# Machine-learning estimates for possibly hypothetical materials (not simulated directly)

K8LiTe (space group P4/nmm), (001) surface by ML-RPBE -> E_ad of O using RPBE -0.76 eV